Source of all values: a machine-learned model estimating the named method's output, not calculations or measurements. Some random noise has been added.

Method: estimated DFT-HSE06; property: binding energy (positive if they attract) (between neutral defects); structure: the N-Sn pair (N<sub>O</sub>–Sn<sub>Al</sub>) in alpha-Al<sub>2</sub>O<sub>3</sub> (R-3c); value: 5.68 eV.
Turning to a vanadium dopant on a B site neighboring a Cd dopant on a B site in cubic BAs, the estimated DFT-HSE06 binding energy (neutral pair from neutral constituents, isolated defects minus complex) amounts to 2.16 eV.
Evaluating the binding energy E_b for neutral pair from neutral constituents (positive = bound) for a complex of the molybdenum interstitial and the sulfur interstitial (Mo_i–S_i) in 4H-silicon carbide (P6_3mc, No. 186) with estimated DFT-HSE06 gives 3.3 eV.
According to estimated DFT-HSE06, the association energy for neutral defects (isolated defects minus complex) for Br on Sb's site next to interstitial Li in zinc-blende GaSb (F-43m) equals about 0.4 eV.
We consider a single scandium atom replacing Te and a vacant Te site side by side in MoTe$_{2}$ monolayer (remark: all defects neutral), for which the estimated DFT-HSE06 pair binding energy is 0.57 eV.
